Machine-learning estimates, not calculations

With estimated HSE06, we obtain for substitutional Se on the O sublattice paired with a vacancy on the Hf site in m-HfO2 (remark: shallow levels aren't counted) a transition level for -2/-4 relative to the VBM of 3.46 eV.